A fitted model's guesses.

formula  space group  theory  result
Na₃LiLa₆Ta₄O₂ (0 2 1) surface  C2/m  ML-r²SCAN+rVV10  specific surface energy 0.7 J/m²
Pd2Au5In  Pbam  ML-r²SCAN, quasi-harmonic to first order  α_V/3 at 300 K (r2SCAN) 16 ppm/K